Properties predicted by machine learning (not simulated directly):

We ran ML-r2SCAN on a tetragonal CaNb2Ru3(001) slab [P4/mmm] and found that its surface energy is 1.07 J/m2.
We ran ML-r2SCAN with HSE06's shift on amorphous Si58B42 oxynitride with 66% N (remark: a learned potential made the glass; this method failed a lab check) and found that its estimated Tauc gap is 4.66 eV.
When a tetragonal ThNi2Sn2(111) slab [P4/nmm] is calculated with ML-RPBE, the adsorption energy of CO by RPBE is -1.58 eV.
When a dilute Mn solute in hexagonal Hg [P63/mmc] is calculated with ML-r2SCAN, the heat of solution from its element is 0.38 eV.
When Y2Sc3Al4C2 [Fd-3m] is calculated with ML-r2SCAN, the resistivity at 300 K is 123 μΩ cm.
When triclinic Mg16TiAlSn7Ge10P33 [P-1] is calculated with ML-r2SCAN, the electron effective mass is 1.19 m_e.
We ran ML-r2SCAN+rVV10 on Sb(0001) on OsO2(110) (rutile structure) (remark: this method failed a lab check) and found that its work of separation is 1.28 J/m².
When rhombohedral Rb3Ru4O12 [R-3m] is calculated with ML-r2SCAN, the shear modulus is 52 GPa.